Surrogate-model predictions

When orthorhombic YSi(010) grown on orthorhombic FeB(110) is calculated with ML-r²SCAN+rVV10, the separation work is 2.51 J m-2.
When Cmc21 BaZnF4(010) on Pnma LaInO3(100) is calculated with ML-r²SCAN+rVV10, the separation work is 1.02 J m-2.
When cubic LaN(100) grown on hexagonal CuScO2(11-20) is calculated with ML-r²SCAN+rVV10, the separation work is 1.09 J m-2.
When B2 TmTl(111) grown on rhombohedral RbYS2(10-14) is calculated with ML-r²SCAN+rVV10 (remark: this method failed a lab check: work of separation), the separation work is 0.97 J m-2.
When γ-Ni(111) grown on cubic Ca(111) is calculated with ML-r²SCAN+rVV10, the separation work is 2.72 J m-2.
When MgCu2-type ZrW2(100) grown on cubic Ir(100) is calculated with ML-r²SCAN+rVV10, the separation work is 6.67 J m-2.
We ran ML-r²SCAN+rVV10 on P63/mmc Tl(0001) on P63mc CdS(10-10) (remark: this method failed a lab check: work of separation) and found that its separation work is 0.54 J m-2.
When Bi(0001)/Ti-terminated Ti2SnC(0001) is calculated with ML-r²SCAN+rVV10 (remark: this method has passed no lab check, and failed one on pairs that react), the ideal work of separation (W_sep) is 1.83 J m-2.
When C54 RuAl2(001) grown on monoclinic Te2O5(001) is calculated with ML-r²SCAN+rVV10, the separation work is 1.79 J m-2.
When cubic AlAs(111)A grown on rhombohedral Ba2NF(0001) is calculated with ML-r²SCAN+rVV10, the separation work is 1.34 J m-2.
We ran ML-r²SCAN+rVV10 on orthorhombic NiGe(011) grown on orthorhombic GdScO3(110) (remark: this method failed a lab check: work of separation) and found that its separation work is 1.13 J m-2.
When cubic TbHg(110) grown on Mn5Si3-type Ti5Si3(10-10) is calculated with ML-r²SCAN+rVV10, the separation work is 3.05 J m-2.
When Pm-3m LaZn(110) on I41/amd HfSiO4(100) is calculated with ML-r²SCAN+rVV10 (remark: this method failed a lab check: work of separation), the separation work is 1.3 J m-2.
We ran ML-r²SCAN+rVV10 on orthorhombic Ti6Ge5(011) grown on trigonal TiTe2(0001) and found that its separation work is 1.5 J m-2.
When inverse perovskite K3AuO(110) grown on stannite-type Cu2CdGeTe4(110) is calculated with ML-r²SCAN+rVV10, the separation work is 0.77 J m-2.
We ran ML-r²SCAN+rVV10 on hexagonal Mg(0001) grown on tetragonal CuAu(110) and found that its separation work is 2.61 J m-2.
When B1 ThSe(100) grown on face-centered cubic Pt(111) is calculated with ML-r²SCAN+rVV10, the separation work is 3.9 J m-2.
When hexagonal Mg(0001) grown on orthorhombic Sr3P4(110) is calculated with ML-r²SCAN+rVV10 (remark: this method failed a lab check: work of separation), the separation work is 0.71 J m-2.
We ran ML-r²SCAN+rVV10 on Fd-3m TiW(110) [bcc (110)] on Pm-3m HfIr3(110) and found that its separation work is 5.95 J m-2.
We ran ML-r²SCAN+rVV10 on orthorhombic Sb2Se3(100) grown on tetragonal AlInAs2(001) [zincblende (100)] and found that its separation work is 0.29 J m-2.
When hexagonal YB2(10-11) grown on tetragonal Ti5Se4(100) is calculated with ML-r²SCAN+rVV10, the separation work is 1.12 J m-2.
When Fd-3m LaRh2(111) on R-3m KPrTe2(0001) is calculated with ML-r²SCAN+rVV10 (remark: this method failed a lab check: work of separation), the separation work is 0.74 J m-2.
When cubic RbBr(100) grown on tetragonal CdZnTe2(100) [zincblende (110)] is calculated with ML-r²SCAN+rVV10, the separation work is 0.19 J m-2.
When tetragonal FePd(101) grown on tetragonal PrOBr(001) is calculated with ML-r²SCAN+rVV10 (remark: this method failed a lab check: work of separation), the separation work is 0.48 J m-2.